Estimated by a model fitted to DFT

Calculations on Fm-3m Al(110) on Pm-3n Nb3Au(110) with surrogate r2SCAN+rVV10 yield a work of separation of 3.71 J/m².
With surrogate r2SCAN+rVV10, we obtain for a film of AgAlTe2(101) on CrSi2(10-10) a work of separation of 1.47 J/m².
Calculations on a film of CoPt(100) on NaCl(100) with surrogate r2SCAN+rVV10 (remark: this method failed a lab check: work of separation) yield a work of separation of 0.64 J/m².
With surrogate r2SCAN+rVV10, we obtain for Rh(111) on ReB2(11−20) (remark: this method has passed no lab check, and failed one on pairs that react) a work of separation of 5.24 J/m².